rhombohedral KErTe₂ (101̄4)/tetragonal Ca₄P₂O (001) stack, coincidence cell 2 by ML-r²SCAN+rVV10 with HSE06 band edges (remark: 4f levels left out) => ΔEv (KErTe₂ relative to Ca₄P₂O) 0.10 eV
Si₁₀.₈Zn₁₀.₈Ga₉.₂In₉.₂O₆₀ glass by ML-r²SCAN+rVV10 (remark: a learned potential made the glass) => mass density (ρ) 4.82 g/cm^3
Sc₄NiAu₃ [P4/mmm] by ML-DFT (r2SCAN) => predicted electronic band gap 0.00 eV
Ba₂₁.₆B₁₅.₆Nb₅.₁O₅₇.₇ glass by ML-r²SCAN+rVV10 (remark: a learned potential made the glass) => E 42.7 GPa